Approximate values: calculated results with some random noise added.

Evaluating the electron barrier from the bottom layer into the top layer for MoTe2 on GaS with approximate r2SCAN+rVV10 with HSE06 band edges gives about 0.0 eV.
What does approximate r2SCAN with HSE06 band edges give for the p-type barrier height of the LuSi/AlGaAs2(110) metal-semiconductor junction (remark: this method failed its lab check)? 1.31 eV.
[approximate hybrid DFT (HSE06)] The energy of the As-site substitutional defect in the first atomic layer on the GaAs side, relative to the primary interface site for sulfur substituted for arsenic at the interface of Al0.5Ga0.5As grown on GaAs(001) (2D concentration of 1.56×10¹⁴ atoms per cm²) is 0.1 eV.
Q: What is the approximate dielectric-dependent hybrid + spin-orbit coupling hole barrier from the first layer into the second layer for SrZrO3/LaScO3 on KTaO3(001)? A: -0.8 eV.
For F in Pt at 600 K, the segregation energy at the most favourable site expected from approximate DFT (r2SCAN) is -1.0 eV.
Applied to monolayer WSTe stacked on monolayer MoSeS (remark: unreliable, as it has next to no gap), approximate r2SCAN+rVV10 with HSE06 band edges gives the electron barrier from the bottom layer into the top layer as about 1.05 eV.
Here the rigid work of separation for the a-ZrO2/crystalline AuPt interface, with 2 O/nm² at the interface (remark: a learned potential made the glass) is given by approximate DFT (r2SCAN) as about 2.2 J m-2.
Approximate hybrid DFT (HSE06) complex binding energy (energy cost of separating the pair) for neutral pair from neutral constituents for the Li-Al pair (Li(Ga)–Al(Ga)) in wurtzite gallium nitride: about 0.26 eV.
The average segregation energy per defect for the Ir Σ5(310) grain boundary with Si at interstitial site 1, according to approximate r2SCAN (Ansatz, on a learned potential's structure, grain ang: 15, mesh ang: 32, relaxed ang: 10), is -1.2 eV.
